Estimates, from a fitted model

For each compound: ML-estimated melting point T_m [K]; ML-estimated formation enthalpy [eV/atom]; ML-estimated Debye temperature [K]; ML-estimated modulus of elasticity [GPa]
CrZn [F-43m]: 1462 -0.05 376 124
Pr3Sn5: 1443 -0.79 220 81
NaEuGa4Se8: 1166 -1.06 200 45.5
PI3O: 429 -0.61 116 14.6
LuPt5: 2224 -0.56 261 232
NiGa2Se4: 1215 -0.66 215 54
Na8PbS6 [R-3]: 1067 -1.11 269 38.5
BaAg2Mg(VO4)2: 1342 -2.29 343 91